# Approximate values from a learned model (not calculations)

formula & space group & case & method & remark & result \\
\hline
TeSe & P1 & point defect F_Se & ML-r²SCAN+rVV10 with HSE06 band edges & further charges may be stable & (+1/0) charge transition level above the VBM 0.49 eV \\
AlAs(001)–ScIr interface & - & - & ML-r²SCAN with HSE06 band edges & this method failed a lab check & electron barrier height 0.75 eV \\
Li2LuYTe4 (10-2) & P2/m & from the bulk band edges & ML-HSE06 & - & E_vac − E_VBM 5.09 eV \\
Sc26ZnIn3GeAs5N30 & P1 & - & ML-r2SCAN & - & static relative permittivity 32.8 \\
Ac6Mg3Be2Sn3O20 & P-1 & - & ML-HSE06 & - & predicted bandgap energy 5.35 eV \\
VZn2GeC2 & P63/mmc & (10-12) surface & ML-r2SCAN & - & surface energy 0.96 J/m2 \\
interface of In0.625Al0.375As with AlAs0.5P0.5 on a (001) GaAs substrate & - & - & ML-HSE06 + spin-orbit coupling & this method failed a lab check & electron barrier from the first layer into the second layer -0.05 eV \\
ScZr2Ru3 & Pnnm & - & ML-r2SCAN & - & ħω_p (r²SCAN) 5.24 eV \\
SrZnNiF6 (10-12) & P-31c & - & ML-r²SCAN+U & - & surface energy 0.59 J/m2 \\
face-centered cubic Pt & - & single magnesium impurity atom & ML-r2SCAN & - & heat of solution ΔH_sol from the pure element -2.61 eV \\
PbSrHfNbTe6 & F-43m & neutral Te vacancy, Te-rich & ML-r2SCAN & - & defect formation enthalpy ΔHf 1.51 eV \\
Fm-3m Ar(111) on P2/c MgWO4(11-1) & - & - & ML-r²SCAN+rVV10 with HSE06 band edges & - & hole barrier from the film into the substrate -2.47 eV \\
MnPd & P4/mmm & - & ML-r²SCAN, from the Fermi surface & - & mean plasma energy ħω_p 2.67 eV \\
TiRh3 on Cd2SeTe(110) & - & - & ML-r²SCAN with HSE06 band edges & this method failed a lab check & electron barrier height -0.15 eV \\
diamond(111)–Cu2As interface & - & - & ML-r²SCAN with HSE06 band edges & this method failed a lab check & electron barrier height 4.15 eV \\
R-3m RbErO2(0001) on I4/mmm Ba3In2O6(001) & - & - & ML-r²SCAN+rVV10 with HSE06 band edges & 4f levels left out & hole barrier from the film into the substrate 1.59 eV \\